None of the values below was calculated or measured; each is a machine-learned estimate of what the named method would yield. Some random noise has been added.

The binding energy (positive if they attract) (between neutral defects) that surrogate hybrid DFT (HSE06) assigns to the (W_Ca + Li_i) complex in fluorite calcium difluoride is 0.5 eV.
Estimated Eb for neutral pair from neutral constituents (energy cost of separating the pair) for a complex of an As dopant on a Se site and an interstitial Fe atom (As_Se–Fe_i) in cubic ZnSe (surrogate hybrid DFT (HSE06)): 2.4 eV.
Note that the surrogate hybrid DFT (HSE06) complex binding energy for neutral defects (positive if bound) for a zinc interstitial complexed with an aluminum interstitial (Znᵢ–Alᵢ) in 2H-tungsten diselenide is 0.5 eV.
In the surrogate hybrid DFT (HSE06) description of the complex formed by Mn in an interstitial position and Ag in an interstitial position in rutile TiO₂, the Eb (positive = bound) for neutral defects is 0.5 eV.
Evaluating the E<sub>b</sub> (neutral pair from neutral constituents, energy released on pairing) for the Mn interstitial neighboring the Ti interstitial (Mn<sub>i</sub>–Ti<sub>i</sub>) in C (carbon) (Fd-3m, No. 227) with surrogate hybrid DFT (HSE06) gives 5.4 eV.
Property: binding energy Eb (> 0 is attractive) for neutral pair from neutral constituents; system: Ga-site Fe complexed with Ga-site Mn (Fe_Ga–Mn_Ga) in beta-Ga2O3; surrogate hybrid DFT (HSE06) value: 0.7 eV.
Surrogate hybrid DFT (HSE06) predicts the binding energy (positive if they attract) (between neutral defects) for the complex formed by arsenic at the germanium position and a scandium interstitial defect in α-quartz GeO2 (P3121, No. 152) to be 2.48 eV.
For the Ge_Al-H_O associate in alpha-aluminum(III) oxide (R-3c, no. 167), surrogate hybrid DFT (HSE06) gives the binding energy of the complex (positive means attraction) for neutral defects as about 3.5 eV.
Surrogate hybrid DFT (HSE06) binding energy E_b for neutral pair from neutral constituents (positive if bound) for the chromium interstitial neighboring a chromium substitutional on hafnium in o-hafnium oxide (Pca2_1, no. 29): about 6.9 eV.
For a hydrogen–cadmium defect pair (H_{i}–Cd_{Hf}) in HfZrO4 (Pc, no. 7, modeled as an ordered alloy), the pairing energy (positive if bound) for neutral pair from neutral constituents at the surrogate hybrid DFT (HSE06) level of theory is 5.0 eV.
Estimated binding energy (positive if they attract) (between neutral defects) for a vacancy of Sc next to C on Sc's site in cubic Sc2O3 (Ia-3) (surrogate hybrid DFT (HSE06)): 4.80 eV.
The surrogate hybrid DFT (HSE06) value of the E_bind (isolated defects minus complex) for neutral defects for a S substitutional on Se next to a B interstitial in zinc blende ZnSe is about 1.06 eV.
When a pair made of a hafnium interstitial defect and a vanadium interstitial defect in wurtzite BeO is treated with surrogate hybrid DFT (HSE06), the binding energy (positive if they attract) (between neutral defects) is -0.17 eV.
As for the complex formed by a Bi dopant on a Sr site and a Pd dopant on a Ti site (BiSr–PdTi) in antiferrodistortive strontium titanium trioxide, the complex binding energy (neutral pair from neutral constituents, positive = bound) with surrogate hybrid DFT (HSE06) comes out at 2.82 eV.
Using surrogate hybrid DFT (HSE06), we find that the binding energy of the complex (neutral defects, > 0 is attractive) for a Mn–Ag defect pair (Mn_La–Ag_Al) in rhombohedral perovskite AlLaO3 is 0.9 eV.
In the case of a substitutional arsenic impurity at the aluminum site next to a substitutional bromine impurity at the oxygen site in θ-Al$_2$O$_3$ (C2/m), the binding energy (positive if they attract) (between neutral defects) from surrogate hybrid DFT (HSE06) is 0.7 eV.
